Machine-learning estimates, not calculations

{"formula": "monoclinic hafnia", "case": "zirconium–beryllium complex (Zr(Hf)–Beᵢ)", "xc": "ML-HSE06", "binding energy (positive if they attract) (Fermi level at the host's own trapped hole's level) [eV]": 0.05}
{"formula": "theta-aluminum oxide", "case": "nitrogen–sulfur complex (NO–SO)", "xc": "estimated HSE06", "binding energy (positive if they attract) (Fermi level at the valence band's top) [eV]": 0.29}
{"formula": "hexagonal gallium nitride", "case": "manganese–potassium complex (Mn(Ga)–Kᵢ)", "xc": "ML-predicted HSE06", "binding energy (positive if they attract) (between neutral defects) [eV]": 2.31}
{"formula": "4H-silicon carbide", "case": "hydrogen–potassium complex (Hᵢ–Kᵢ)", "xc": "ML-predicted HSE06", "binding energy (positive if they attract) (Fermi level at the valence band's top) [eV]": 0.02}
{"formula": "wurtzite zinc oxide", "case": "carbon–carbon complex (CO–CO)", "xc": "surrogate HSE06", "binding energy (positive if they attract) (Fermi level at mid-gap) [eV]": 2.21}
{"formula": "diamond cubic Si", "sg": "Fd-3m", "case": "Te on Si's site next to interstitial Co", "xc": "estimated HSE06", "binding energy (positive if they attract) (Fermi level at the conduction band's bottom) [eV]": 0.45}
{"formula": "β-Si3N4", "sg": "P63/m", "case": "C on N's site next to Ga on Si's site", "xc": "surrogate HSE06", "binding energy (positive if they attract) (between neutral defects) [eV]": 1.48}
{"formula": "monoclinic zirconium dioxide", "case": "tellurium–tungsten complex (TeO–WZr)", "xc": "ML-HSE06", "binding energy (positive if they attract) (Fermi level at the conduction band's bottom) [eV]": 1.21}
{"formula": "zincblende indium phosphide", "sg": "F4̄3m", "case": "aluminum–lanthanum complex (AlIn–LaIn)", "xc": "ML-predicted HSE06", "binding energy (positive if they attract) (Al_In(0) + La_In(0) → Al_In–La_In(0)) [eV]": 0.06}
{"formula": "quartz (silica)", "sg": "P3₂21", "case": "arsenic–niobium complex (AsSi–NbSi)", "xc": "ML-estimated HSE06", "binding energy (positive if they attract) (Fermi level at the conduction band's bottom) [eV]": 0.29}
{"formula": "carbon", "sg": "Fd3̄m", "case": "chlorine–tin complex (ClC–SnC)", "xc": "ML-estimated HSE06", "binding energy (positive if they attract) (Fermi level at the conduction band's bottom) [eV]": 2.97}
{"formula": "wurtzite AlN", "sg": "P63mc", "case": "C on Al's site next to Ti on Al's site", "xc": "estimated HSE06", "binding energy (positive if they attract) (C_Al(0) + Ti_Al(0) → C_Al–Ti_Al(0)) [eV]": 1.16}
{"formula": "cuprite (copper(I) oxide)", "case": "sodium–lithium complex (Na(Cu)–Liᵢ)", "xc": "surrogate HSE06", "binding energy (positive if they attract) (Na_Cu(0) + Li_i(0) → Na_Cu–Li_i(0)) [eV]": -0.06}
{"formula": "IGZO", "sg": "P2/m", "case": "tantalum–chromium complex (Ta(Zn)–Crᵢ), compositionally ordered alloy", "xc": "ML-HSE06", "binding energy (positive if they attract) (Ta_Zn(+3) + Cr_i(+1) → Ta_Zn–Cr_i(+4)) [eV]": -0.91}
{"formula": "CuAu-I ordered In₀.₅Ga₀.₅As", "case": "carbon–nitrogen complex (C(As)–Nᵢ), compositionally ordered alloy", "xc": "surrogate HSE06", "binding energy (positive if they attract) (C_As(-1) + N_i(+1) → C_As–N_i(0)) [eV]": 1.28}
{"formula": "ZB gallium arsenide", "case": "beryllium–fluorine complex (BeGa–FAs)", "xc": "surrogate HSE06", "binding energy (positive if they attract) (Be_Ga(-1) + F_As(+2) → Be_Ga–F_As(+1)) [eV]": 1}
{"formula": "beta-gallium(III) oxide", "case": "zirconium–nickel complex (Zr(Ga)–Niᵢ)", "xc": "ML-estimated HSE06", "binding energy (positive if they attract) (between neutral defects) [eV]": 0.07}
{"formula": "zincblende zinc selenide", "case": "gallium–zirconium complex (GaSe–ZrZn)", "xc": "ML-predicted HSE06", "binding energy (positive if they attract) (Ga_Se(-1) + Zr_Zn(+1) → Ga_Se–Zr_Zn(0)) [eV]": 0.96}
{"formula": "zincblende Si₀.₅Ge₀.₅", "case": "beryllium–vacancy complex (BeSi–VGe), compositionally ordered alloy", "xc": "ML-predicted HSE06", "binding energy (positive if they attract) (Fermi level at the conduction band's bottom) [eV]": -0.33}
{"formula": "rhombohedral LAO", "case": "nitrogen–niobium complex (NO–NbAl)", "xc": "ML-estimated HSE06", "binding energy (positive if they attract) (N_O(+3) + Nb_Al(+2) → N_O–Nb_Al(+5)) [eV]": -0.9}
{"formula": "magnesium oxide", "sg": "Fm3̄m", "case": "titanium–carbon complex (Ti(Mg)–Cᵢ)", "xc": "estimated HSE06", "binding energy (positive if they attract) (Ti_Mg(+1) + C_i(+1) → Ti_Mg–C_i(+2)) [eV]": 0.65}
{"formula": "cubic Sc2O3", "sg": "Ia-3", "case": "C on O's site next to interstitial vanadium (V, which isn't a vacancy)", "xc": "ML-predicted HSE06", "binding energy (positive if they attract) (C_O(+4) + vanadium_i(+2) → C_O–vanadium_i(+6)) [eV]": -1.28}
{"formula": "hexagonal lanthana", "sg": "P3̄m1", "case": "germanium–cobalt complex (Ge(La)–Coᵢ)", "xc": "ML-HSE06", "binding energy (positive if they attract) (Ge_La(+1) + Co_i(+3) → Ge_La–Co_i(+4)) [eV]": 0.39}